* potassium molybdenum oxide K₇Mo₃O₁₃ (Cmc2₁, no. 36), 300 K: ML-r2SCAN+U median lifetime (heat carriers) 2.86 ps
* La₄O₅Cl₂ (I4cm, no. 108), 300 K: ML-DFT (r2SCAN) median lifetime (heat carriers) 8.7 ps
* strontium calcium sulfide SrCa₄S₅ (C2/m, no. 12), 300 K: ML-DFT (r2SCAN) median lifetime (heat carriers) 10.0 ps
* rubidium aluminum telluride Rb₃AlTe₃ (C2/m, no. 12), 300 K: ML-r2SCAN+rVV10 median lifetime (heat carriers) 6.1 ps
* Ga2Se5 (P21212), at 300 K: ML-r2SCAN+rVV10 median lifetime (heat carriers) 17.0 ps
* Mg₃Zn₂Ge₅Se₁₀ (Ibam, no. 72), 300 K: ML-r2SCAN+rVV10 median lifetime (heat carriers) 7.0 ps
* sodium bis(oxalate)borate (Cmcm, no. 63), 300 K: ML-DFT (r2SCAN) median lifetime (heat carriers) 3.55 ps
* bismuth magnesium titanate (R3, no. 146), 300 K: ML-DFT (r2SCAN) median lifetime (heat carriers) 12.3 ps
* CaRuTeO6 (P42nm), at 300 K: ML-r2SCAN+U median lifetime (heat carriers) 12.0 ps
* SrLaAgTe₂S (Cmcm, no. 63), 300 K: ML-r2SCAN+rVV10 median lifetime (heat carriers) 11.9 ps
* aluminum orthoniobate (Pnc2, no. 30), 300 K: ML-DFT (r2SCAN) median lifetime (heat carriers) 4.9 ps
* MoSi₂O₇ (I2₁2₁2₁, no. 24), 300 K: ML-DFT (r2SCAN) median lifetime (heat carriers) 2.17 ps
* lanthanum nickel oxide La₂NiO₆ (C2/c, no. 15), 300 K: ML-r2SCAN+U median lifetime (heat carriers) 8.0 ps
* MgCdSi₂P₄ (I-4, no. 82), 300 K: ML-DFT (r2SCAN) median lifetime (heat carriers) 79 ps
* barium strontium lutetium oxide BaSrLu₂O₅ (Pm, no. 6), 300 K: ML-DFT (r2SCAN) median lifetime (heat carriers) 9.9 ps
* ZnInAlTeSe₃ (P1, no. 1), 300 K: ML-r2SCAN+rVV10 median lifetime (heat carriers) 44 ps
* Sr5B4TeO14 (Pc), at 300 K: ML-DFT (r2SCAN) median lifetime (heat carriers) 2.97 ps
* Lu₃Al₅O₁₂ garnet, 300 K: ML-DFT (r2SCAN) median lifetime (heat carriers) 28.2 ps
* CaSr3Sb2O (R-3m), at 300 K: ML-r2SCAN+rVV10 median lifetime (heat carriers) 9.6 ps
* lanthanum iron oxide La₂FeO₆ (C2/c, no. 15), 300 K: ML-r2SCAN+U median lifetime (heat carriers) 6.2 ps
* gadolinium vanadium oxide Gd₂VO₆ (Iba2, no. 45), 300 K: ML-r2SCAN+U median lifetime (heat carriers) 5.8 ps
* Ir₂PH₆ (P-1, no. 2), 300 K: ML-r2SCAN+U median lifetime (heat carriers) 17.2 ps
* Th₃Mn₂Hg₃Se₉S₂ (P-1, no. 2), 300 K: ML-DFT (r2SCAN) median lifetime (heat carriers) 9.2 ps
* P₂TeSe (Cm, no. 8), 300 K: ML-r2SCAN+rVV10 median lifetime (heat carriers) 9.9 ps